Surrogate-model predictions

According to surrogate r2SCAN+rVV10, Mo(110)/MgF2(101) (remark: this method failed a lab check: a work of adhesion's change between two substrates) has a work of separation of 0.85 J/m².

At the surrogate r2SCAN+rVV10 level, cubic TiIr3(110) on a CuAu-type NbIr(101) substrate shows a work of separation of 4.99 J/m².

According to surrogate r2SCAN+rVV10, monoclinic ScNbO4(010) on an orthorhombic Mg2SiO4(010) substrate has a work of separation of 1.8 J/m².

At the surrogate r2SCAN+rVV10 level, Ga(010)/GaPO4(01−12) (remark: this method failed a lab check: a work of adhesion's change between two substrates) shows a work of separation of 1.08 J/m².

At the surrogate r2SCAN+rVV10 level, cubic LuPd(111) on a rhombohedral RbHoSe2(10-14) substrate (remark: this method failed a lab check: work of separation) shows a work of separation of 1.15 J/m².

According to surrogate r2SCAN+rVV10, cubic SrHg(110) on an orthorhombic InOF(100) substrate (remark: this method failed a lab check: work of separation) has a work of separation of 2.7 J/m².

According to surrogate r2SCAN+rVV10, hexagonal HfB2(11-20) on an orthorhombic IrSi(011) substrate has a work of separation of 4.86 J/m².

At the surrogate r2SCAN+rVV10 level, tetragonal Sr4As2O(101) on a rhombohedral KLaS2(0001) substrate shows a work of separation of 0.67 J/m².

According to surrogate r2SCAN+rVV10, orthorhombic PtSi(011) on a cubic ZrC(100) substrate has a work of separation of 2.62 J/m².

At the surrogate r2SCAN+rVV10 level, P63/mmc Ti2AlN(0001) on Im-3m W(100) shows a work of separation of 5.05 J/m².

At the surrogate r2SCAN+rVV10 level, B2 YbIn(110) on a tetragonal Sn(101) substrate shows a work of separation of 1.62 J/m².

At the surrogate r2SCAN+rVV10 level, Al(111)/ZrN(110) (remark: this method has passed no lab check, and failed one on pairs that react) shows a work of separation of 2.98 J/m².

According to surrogate r2SCAN+rVV10, monoclinic Pt3Si(11-1) on a cubic LaAlO3(110) substrate (remark: this method failed a lab check: work of separation) has a work of separation of 1.45 J/m².

According to surrogate r2SCAN+rVV10, orthorhombic PdF4(010) on a trigonal SiO2(10-10) substrate has a work of separation of 2.62 J/m².

At the surrogate r2SCAN+rVV10 level, C2/m Ni3Sn4(001) on Fm-3m Ag(110) shows a work of separation of 1.78 J/m².

According to surrogate r2SCAN+rVV10, tetragonal TiAl3(112) on a rhombohedral Ni3C(11-23) substrate has a work of separation of 4.28 J/m².

According to surrogate r2SCAN+rVV10, cubic KBr(100) on a distorted antiperovskite Ca3AsN(100) substrate has a work of separation of 0.34 J/m².

At the surrogate r2SCAN+rVV10 level, P42/mnm CrO2(110) on P4/nmm Ta2Se(001) shows a work of separation of 0.86 J/m².

According to surrogate r2SCAN+rVV10, orthorhombic Zr3AlN(010) on an orthorhombic CoB(001) substrate has a work of separation of 4.56 J/m².

According to surrogate r2SCAN+rVV10, tetragonal Mo3B2(201) on a cubic TiRu(110) substrate has a work of separation of 5.36 J/m².

According to surrogate r2SCAN+rVV10, Fm-3m Rh(110) on P63/mmc Pm(0001) has a work of separation of 4.46 J/m².

At the surrogate r2SCAN+rVV10 level, monoclinic LaNbO4(010) on an orthorhombic ZnGeN2(010) substrate shows a work of separation of 2.03 J/m².

According to surrogate r2SCAN+rVV10, Fd-3m YNi2(100) on R-3m CaCN2(01-12) (remark: this method failed a lab check: work of separation) has a work of separation of 0.99 J/m².

According to surrogate r2SCAN+rVV10, hexagonal LiPd(10-10) on a 2H delafossite AgAlO2(10-10) substrate (remark: this method failed a lab check: work of separation) has a work of separation of 1.54 J/m².

According to surrogate r2SCAN+rVV10, orthorhombic Zn2SnO4(001) [spinel (100)] on a chalcopyrite CuInTe2(001) substrate has a work of separation of 1.02 J/m².

According to surrogate r2SCAN+rVV10, TiSi2(001) [Fddd] on a face-centered cubic Pd(111) substrate has a work of separation of 4.93 J/m².

At the surrogate r2SCAN+rVV10 level, hexagonal AlB2(0001) on a trigonal MgI2(0001) substrate (remark: this method failed a lab check: work of separation) shows a work of separation of 0.3 J/m².

According to surrogate r2SCAN+rVV10, tetragonal Hf2Si(211) on a hexagonal Ru(10-10) substrate has a work of separation of 5.43 J/m².

According to surrogate r2SCAN+rVV10, Fd-3m Bi2Ru2O7(111) on Fm-3m Co2FeAl(111) has a work of separation of 2.58 J/m².

At the surrogate r2SCAN+rVV10 level, rhombohedral Ti2O3(01-12) on a corundum-type Cr2O3(01-12) substrate (remark: this method failed a lab check: work of separation) shows a work of separation of 3.55 J/m².

According to surrogate r2SCAN+rVV10, β-Zr2N2S(0001) on a zircon-type CaCrO4(100) substrate has a work of separation of 1.03 J/m².

According to surrogate r2SCAN+rVV10, hexagonal Ba4Ta2O9(0001) on a 4H SiC(10-10) substrate has a work of separation of 0.9 J/m².